Values estimated by a neural network for real and hypothetical materials:

We ran ML-DFT (r2SCAN) on orthorhombic MgPd6Au5 (space group No. 71) and found that its ħω_p is 5.29 eV.
When monoclinic Cr3GeB4 (space group No. 12) is calculated with ML-DFT (r2SCAN), the ΔEf is -0.23 eV per atom.
We ran ML-r2SCAN+rVV10 on tetragonal CdAl (space group No. 129) and found that its incompressibility is 70 GPa.
When Rh and Pr on each other's sites in Na3Pr2U4RhO16 (space group I41/acd) (charge: 0) is calculated with ML-DFT (r2SCAN), the energy cost of swapping two nearby atoms is 2.79 eV.
When triclinic Zn16Pb8Si8BiSb31 (space group No. 1) is calculated with ML-DFT (r2SCAN), the incompressibility is 48.0 GPa.
When amorphous As42Sb15Si29Te14 is calculated with ML-DFT (r2SCAN) (remark: a learned potential made the glass), the zero-frequency dielectric constant is 18.8.
We ran ML-DFT (r2SCAN) on the (110) surface of V2Fe3Zn2 (space group Cmmm) and found that its electron work function is 4.30 eV.
We ran ML-DFT (r2SCAN) on a tetragonal CaMg4Si2(100) slab (space group No. 136) and found that its E_surf is 0.85 J/m2.
When amorphous Sb69Ta31 oxide is calculated with ML-DFT (r2SCAN) (remark: a learned potential made the glass), the estimated energy gap including band tails is 2.81 eV.
When a ScPt gate on a-HfO2 is calculated with ML-DFT (r2SCAN) (remark: a learned potential made the glass; this method failed a lab check), the metal gate effective work function is 3.55 eV.
We ran ML-r2SCAN+rVV10 on zircon-structured HfSiO4 (101) with a Zn (0001) overlayer (remark: this method failed a lab check) and found that its ideal work of separation is 0.88 J/m2.
We ran ML-DFT (r2SCAN) on the (110) surface of YPd3Se4 (space group Pm-3n) and found that its electron work function is 5.08 eV.
When BaSi23 (space group P63/mmc) is calculated with ML-DFT (r2SCAN), the ΔEf is 0.01 eV per atom.
When rhombohedral Sc2VB4N (space group No. 166) is calculated with ML-DFT (r2SCAN), the incompressibility is 227 GPa.
When In0.875Ga0.125As0.8125Sb0.1875/In0.75Al0.25As on InP(001) is calculated with ML-HSE06 with spin–orbit coupling (remark: this method failed a lab check), the conduction band discontinuity ΔEc (positive if higher in In0.75Al0.25As) is 0.29 eV.
We ran ML-DFT (r2SCAN) on Zr2Cr2Al (space group C2/c) and found that its ħω_p is 1.85 eV.
When trigonal K6Cs6C28H9 (space group No. 143) is calculated with ML-r2SCAN+rVV10, the estimated energy gap is 0.00 eV.
We ran ML-r2SCAN+rVV10 on monazite-structured LaPO4 (010) with a TiAl (101) overlayer (remark: this method failed a lab check) and found that its ideal work of separation is 0.81 J/m2.
When the EuSi2/Si (111) contact is calculated with ML-r2SCAN with HSE06 band edges (remark: this method failed a lab check), the Schottky barrier Φn is 0.54 eV.
We ran an ML model of a dielectric-dependent hybrid with spin–orbit coupling on the interface of BaTiO3 with CaTiO3, (001) orientation, at the in-plane lattice constant of BaSnO3 (remark: this method failed a lab check) and found that its conduction band discontinuity ΔEc (positive if higher in CaTiO3) is 0.28 eV.
We ran ML-r2SCAN+rVV10 with HSE06 band edges on hexagonal Hf (10-11) on a hexagonal Li3As (10-10) substrate, fit 3 (remark: this method failed a lab check) and found that its Schottky barrier Φn is -0.30 eV.
When monoclinic CsSiTe2 (space group No. 11) is calculated with ML-r2SCAN+rVV10, the shear modulus G is 6.8 GPa.
When a-B6Co94 is calculated with ML-DFT (r2SCAN) (remark: a learned potential made the glass), the formation energy is 0.10 eV per atom.
We ran ML-DFT (r2SCAN) on Sc2Cu4Zn3Al (space group P-4m2) and found that its ΔEf is -0.24 eV per atom.